| crystal | method | electron barrier [eV] |
|---|---|---|
| interface between Cu3Au (111) and scandium oxide (110) | ML-r²SCAN+rVV10 with HSE06 band edges | 2.53 |
| interface between titanium (0001) and magnesium carbonate (10−14) | ML-r²SCAN+rVV10 with HSE06 band edges | 2.09 |
| interface between titanium nitride (001) and strontium orthotitanate (001) | ML-r²SCAN+rVV10 with HSE06 band edges | -0.11 |
| interface between tantalum (110) and magnesium titanate (0001) | ML-r²SCAN+rVV10 with HSE06 band edges | 0.44 |